These calculated values have been blurred a little, so none is exact.

For the segregation energy E_seg from the AlN interior of a substitutional Si impurity (Al or Ga site) at the AlN/GaN(0001) interface (at a coverage of 2.85 × 10¹⁴ atoms cm⁻²), approximate DFT (r2SCAN) yields about -0.60 eV.
For the barrier height for holes going from Si0.625Ge0.375 to Si0.5Ge0.5 for the Si0.625Ge0.375/Si0.5Ge0.5 interface, pseudomorphic on Si0.5Ge0.5(001), the approximate HSE06 + SOC value is about -0.2 eV.
When Al on La's site next to Zr on La's site in hexagonal La2O3 (P-3m1) (remark: the host may rearrange around Al_La–Zr_La(+2)) is treated with approximate hybrid DFT (HSE06), the trap depth Ec − Et (+/2+) is about 4.62 eV.
Note that the approximate r2SCAN+rVV10 with HSE06 band edges barrier height for holes going from ZnGa2Se4 to YN for zinc gallium selenide (001) deposited on yttrium nitride (100) is 0.54 eV.
For Hf on the La site complexed with Hf on the La site in hexagonal La2O3 (#164), the approximate hybrid DFT (HSE06) Eb for Fermi level at the conduction band minimum (positive if bound) is 0.66 eV.
Approximate PBE0 metastable trap level Et − Ev (3-/2-) for F on the O site complexed with an O-site vacancy in HfO4Zr (#7, ordered alloy phase): about 5.5 eV.
As for C on O's site next to a vacancy of O in α-Al2O3 (R-3c) (remark: the host may rearrange around C_O–v_O(+8); C_O–v_O(+8) may not be converged), the metastable trap level Et − Ev (7+/8+) with approximate hybrid DFT (HSE06) comes out at 1.09 eV.
The approximate r2SCAN+rVV10 with HSE06 band edges data give the electron injection barrier for a film of ScRh3(100) on neodymium nitride (100) (remark: this method failed a lab check: a barrier's change between two metals on one substrate; 4f levels left out) as -0.4 eV.
The trap level Et − Ev (2-/0) for interstitial O next to interstitial O in bixbyite In2O3 (Ia-3), according to approximate hybrid DFT (HSE06), is 2.1 eV.
The approximate hybrid DFT (HSE06) data give the Eb for (Re_W-V_Se)[+] from Re_W[+] + V_Se[0] (positive if bound) for Re on W's site next to a vacancy of Se in 2H-WSe2 (P63/mmc) (remark: the donor level of Re_W is probably too deep) as 0.4 eV.
Property: trap depth Ec − Et (3-/2-); system: Ti on Si's site next to a vacancy of N in β-Si3N4 (P63/m); approximate hybrid DFT (HSE06) value: about -0.15 eV.
In the case of the indium impurity occupying silicon site 3 in plane 2, surrounded by 4 Si, at an amorphous Zr0.50Si0.50 contact on silicon (sample 1), the ΔΦBn from approximate r2SCAN (VASP, relaxed) is about 0.09 eV.
The approximate r2SCAN+rVV10 data give the unrelaxed interfacial cleavage energy for ML lead iodide/rhenium(10-10) as about 0.76 J/m^2.
Turning to C on the O site complexed with N on the O site in monoclinic HfO2 (remark: a level of C_O–N_O may be missing), the approximate hybrid DFT (HSE06) metastable trap depth Ec − Et (3-/2-) amounts to 2.2 eV.
